We used a machine-learned model to estimate what the named method would give for every value below; these are not calculations or measurements. Some random noise has been added.

Method: surrogate HSE06; property: binding energy for neutral pair from neutral constituents (> 0 is attractive); structure: Ca on C's site next to interstitial W in C (Fd-3m); value: 7.6 eV.
Modelling the CuPd (110)/PdCoO2 (01-12) interface with B at a dose of 1.2e15 cm^-2 (remark: not checked against measurements) with surrogate r²SCAN, one finds that the separation energy per unit area (after relaxation, impurity kept on the side that minimizes the energy) is 2.2 J m⁻².
Question: For an interstitial Al atom attached to a dopant-vacancy complex of composition P3V in diamond-cubic germanium (remark: all defects neutral), what is the stepwise interstitial binding energy in surrogate HSE06? Answer: 4.56 eV.
The predicted bulk-to-interface segregation energy for Bi occupying one Si site sitting between the Y (hcp) film and the SiGe (001) surface (remark: an idealized interface), using surrogate r²SCAN, is -1.3 eV.
For vanadium replacing Zr paired with Bi replacing O in baddeleyite (zirconium oxide), we find the surrogate HSE06 binding energy (positive if they attract) (between neutral defects) to be about 4.7 eV.
In the case of interstitial Ru next to interstitial Zr in zinc-blende SiGe (F-43m, an ordered alloy), the binding energy Eb (neutral pair from neutral constituents, > 0 is attractive) from surrogate HSE06 is about 1.1 eV.
Q: What is the surrogate HSE06 cluster binding energy (isolated neutral vacancy and dopants minus the neutral cluster) for a single P3SiV defect in Ge? A: 4.25 eV.
The value we adopt for the surrogate HSE06 binding energy of the complex (neutral defects, energy released on pairing) of Zr_{i}–Y_{Ge} in diamond-cubic germanium is 2.26 eV.
Estimated binding energy (positive if they attract) (between neutral defects) for O on Si's site next to interstitial O in zinc-blende SiGe (F-43m, an ordered alloy) (surrogate HSE06): 1.5 eV.
Here the interface segregation energy for Al at a site normally held by Si at the interface that SiGe (110) forms with C49-TiSi2 (remark: an idealized interface) is given by surrogate r²SCAN as about -0.50 eV.
Turning to Na on Ge's site next to Sr on Ge's site in zinc-blende SiGe (F-43m, an ordered alloy), the surrogate HSE06 binding energy of the complex (isolated defects minus complex) for neutral defects amounts to about 3.0 eV.
Estimated incremental interstitial binding energy for one O atom in an interstitial position bound to a dopant-vacancy complex of composition N4V in diamond cubic Si (Fd-3m, #227) (remark: all defects neutral) (surrogate HSE06): -1.3 eV.
In the surrogate r²SCAN description of Ir (001) bonded to Y2O3 (110) with H impurities at 8.8e14 cm⁻² in between (remark: not checked against measurements), the relaxed adhesion energy (work per area to split the interface, minimized over which surface keeps the impurity) is 1.1 J m⁻².
Density functional theory with surrogate r²SCAN puts the bulk-to-interface segregation energy for an extra Ti atom between lattice sites at the plane of contact between Au and SiGe (001) (remark: an idealized interface) at -2.13 eV.
Applied to a single Ta interstitial at the interface between Cr3Ge and Ge (111) (remark: an idealized interface), surrogate r²SCAN gives the best-site segregation energy (interface minus semiconductor interior) as -3.6 eV.
Next is a vacant site bordered by two Sb and two N in substitutional positions in α-Ge, where surrogate HSE06 puts the full dissociation energy (cost of separating the cluster into a vacancy and individual dopants, all neutral) at 6.7 eV.
With exchange and correlation described by surrogate HSE06, the binding energy (positive if they attract) (between neutral defects) for a nearest-neighbor V_{Ti}–Fe_{Ti} pair in rutile (TiO2) is 1.12 eV.
